Surrogate-model predictions

We ran estimated HSE06 on a complex of F on the C site and substitutional Te on the Si sublattice in 4H-SiC (P63mc) (remark: shallow levels aren't counted) and found that its position of the 0/-1 level above the VBM is 2.9 eV.

We ran ML-HSE06 on the nearest-neighbour pair of the B-on-In substitution and the Sn-on-Ga substitution in crystalline InGaZnO4, with Ga and Zn ordered in rows (remark: shallow levels aren't counted) and found that its +2/+1 level, VBM-referenced is 0.02 eV.